Crystal, Symmetry, Case, Functional, Remark, Result
Pb4Zr3CO12, R3, -, ML-HSE06, -, predicted Eg 3.68 eV
Ce (111)/Li2CO3 (001) (zabuyelite structure), -, -, ML-r2SCAN+rVV10, this method failed a lab check, separation work 0.62 J/m²
MgMnZn4, "Pmma, #51", -, ML-PBEsol, -, bulk resistivity at room temperature 35.9 μΩ·cm
AgCrS2, "P63/mmc, #194", I substitutional on S, ML-DD-RSH-CAM, further charges may be stable, (+/0) defect level above the top of the valence band 1.97 eV